# A fitted model's guesses for known or invented materials

Ta(110) contact to 1L HfS2 by ML-r2SCAN+rVV10 => Wad (unrelaxed) 2.5 J/m^2
IrO2(110) contact to 1L BiOCl by ML-r2SCAN+rVV10 => Wad (unrelaxed) 0.8 J/m^2
Bi(0001) contact to 1L HfS2 by ML-r2SCAN+rVV10 => Wad (unrelaxed) 0.3 J/m^2
Ag(110) contact to 1L PtS2 by ML-r2SCAN+rVV10 => Wad (unrelaxed) 0.9 J/m^2